olivine-type Mg2GeS4, Mn_Mg defect, in the growth regime where the defect forms most readily; ML-r2SCAN+rVV10 with HSE06 band edges (remark: further charges may be stable); defect formation energy ΔHD,q (q = +1, EF = EV): -1.14 eV
monoclinic As2 B1 K3 in C2/c, O_As defect, in the growth regime where the defect forms most readily; ML-r2SCAN+rVV10 with HSE06 band edges (remark: further charges may be stable); defect formation energy ΔHD,q (q = +1, EF = EV): -0.30 eV
monoclinic Bi2 O4 Sr1 in C2/m, H_i defect, in the growth regime where the defect forms most readily; ML-r2SCAN+rVV10 with HSE06 band edges (remark: further charges may be stable); defect formation energy ΔHD,q (q = +1, EF = EV): -1.75 eV
rhombohedral As1 Li4 S8 Y3 in R-3m, H_i defect, in the growth regime where the defect forms most readily; ML-r2SCAN with HSE06 band edges (remark: further charges may be stable); defect formation energy ΔHD,q (q = +1, EF = EV): 0.10 eV
orthorhombic Ag1 Ga1 P2 S6 in Fdd2, N_S defect, in the growth regime where the defect forms most readily; ML-r2SCAN with HSE06 band edges (remark: further charges may be stable); defect formation energy ΔHD,q (q = +1, EF = EV): 2.22 eV
monoclinic germanium(IV) selenide in P21/c, H_i defect, in the growth regime where the defect forms most readily; ML-r2SCAN+rVV10 with HSE06 band edges (remark: further charges may be stable); defect formation energy ΔHD,q (q = +1, EF = EV): 0.17 eV
tetragonal iron(III) oxyfluoride in P4/nmm, vanadium atom occupying a Fe lattice site, in the growth regime where the defect forms most readily; ML-r2SCAN+rVV10 with HSE06 band edges (remark: further charges may be stable); defect formation energy ΔHD,q (q = +1, EF = EV): -1.30 eV
monoclinic Ba1 C2 Ni1 O6 in P2, Vac_O defect, in the growth regime where the defect forms most readily; ML-r2SCAN with HSE06 band edges (remark: further charges may be stable); defect formation energy ΔHD,q (q = +1, EF = EV): 0.07 eV
orthorhombic Mo1 O6 Pb1 Zn1 in P21212, O_i defect, in the growth regime where the defect forms most readily; ML-r2SCAN+rVV10 with HSE06 band edges (remark: further charges may be stable); defect formation energy ΔHD,q (q = +1, EF = EV): 1.48 eV
Cd7ZnTe8 in F-43m, V on Zn's site, in the growth that favours it most; ML-r2SCAN+rVV10 with HSE06 band edges (remark: further charges may be stable); defect formation energy ΔHD,q (q = +1, EF = EV): 0.31 eV
CdAlPS in R3m, Al on Cd's site, in the growth that favours it most; ML-r2SCAN with HSE06 band edges (remark: further charges may be stable); defect formation energy ΔHD,q (q = +1, EF = EV): -1.49 eV
tetragonal Cu1 Ni1 Se2 in I-42d, Se_i defect, in the growth regime where the defect forms most readily; ML-r2SCAN with HSE06 band edges (remark: further charges may be stable); defect formation energy ΔHD,q (q = +1, EF = EV): 1.40 eV
monoclinic Cd1 Ga1 Li1 S3 in Cm, Vac_S defect, in the growth regime where the defect forms most readily; ML-r2SCAN with HSE06 band edges (remark: further charges may be stable); defect formation energy ΔHD,q (q = +1, EF = EV): 0.38 eV
BaAl2O(BO3)2 in R32, La on Ba's site, in the growth that favours it most; ML-r2SCAN with HSE06 band edges (remark: further charges may be stable); defect formation energy ΔHD,q (q = +1, EF = EV): -2.94 eV
monoclinic Ca3 Cu2 O12 Sr6 Zn1 in P21/c, Vac_O defect, in the growth regime where the defect forms most readily; ML-r2SCAN with HSE06 band edges (remark: further charges may be stable); defect formation energy ΔHD,q (q = +1, EF = EV): 0.18 eV
Sr2CaO3 in P-3m1, interstitial H, in the growth that favours it most; ML-r2SCAN with HSE06 band edges (remark: further charges may be stable); defect formation energy ΔHD,q (q = +1, EF = EV): -1.42 eV
Y2O2Te in I4/mmm, F on Te's site, in the growth that favours it most; ML-r2SCAN with HSE06 band edges (remark: further charges may be stable); defect formation energy ΔHD,q (q = +1, EF = EV): -1.24 eV
triclinic Al1 Fe7 O12 in P-1, Li_i defect, in the growth regime where the defect forms most readily; ML-r2SCAN with HSE06 band edges (remark: further charges may be stable); defect formation energy ΔHD,q (q = +1, EF = EV): -1.34 eV
CaS in Fm-3m, interstitial H, in the growth that favours it most; ML-r2SCAN with HSE06 band edges (remark: further charges may be stable); defect formation energy ΔHD,q (q = +1, EF = EV): 0.24 eV
rhombohedral Cd2 Se1 Te1 in R3m, Se_i defect, in the growth regime where the defect forms most readily; ML-r2SCAN+rVV10 with HSE06 band edges (remark: further charges may be stable); defect formation energy ΔHD,q (q = +1, EF = EV): 1.72 eV
trigonal Cu2 Ge1 S4 Sr1 in P3221, H_i defect, in the growth regime where the defect forms most readily; ML-r2SCAN with HSE06 band edges (remark: further charges may be stable); defect formation energy ΔHD,q (q = +1, EF = EV): 0.89 eV
orthorhombic carbon ditelluride in Pbcn, Ga_C defect, in the growth regime where the defect forms most readily; ML-r2SCAN with HSE06 band edges (remark: further charges may be stable); defect formation energy ΔHD,q (q = +1, EF = EV): 1.14 eV
monoclinic dialuminum triselenide in Cc, Al_i defect, in the growth regime where the defect forms most readily; ML-r2SCAN+rVV10 with HSE06 band edges (remark: further charges may be stable); defect formation energy ΔHD,q (q = +1, EF = EV): 1.13 eV
rhombohedral O6 Pd1 Sr4 in R-3c, Vac_Pd defect, in the growth regime where the defect forms most readily; ML-r2SCAN with HSE06 band edges (remark: further charges may be stable); defect formation energy ΔHD,q (q = +1, EF = EV): 4.47 eV